Estimates, from a fitted model

Columns: ML-estimated band gap [electronvolts]; ML-estimated compression modulus [GPa]; ML-estimated formation enthalpy per atom [eV atom⁻¹]
Cd₀.₇₅Hg₀.₂₅BiS₂Br, 1.83 36.6 -0.61
SbBiSe₂O₈, 3.49 43.6 -1.19
KBa6ErW3S17, 1.86 36.6 -1.60
HoN0.75P0.25, 1.26 145 -1.83
InAl₂P₃, 2.37 81 -0.61
Ga2HgSe3.96S0.04, 1.95 40.4 -0.61
Lu₀.₃₉Ho₀.₆₁VO₄, 3.67 139 -3.16
Ge₀.₈₂Sn₀.₁₈O₂, 4.30 224 -1.96
CeMg2H7Mn, 1.68 58 -0.42
Hf₀.₅Zr₀.₅F₄, 8.02 89 -4.00
MgS₂, 3.41 68 -1.17
Cd₃SiO, 0.80 67 -0.45
Zn0.99Ni0.01Rh2O4, 2.09 204 -1.20
YP3(ZnO4)3, 5.72 81 -2.64
Sr₃N₀.₈₆₄₈Cl₀.₀₅₅₂O₀.₀₆P, 1.37 54 -1.11
GaCd₃PrAs₄, 0.57 58 -0.51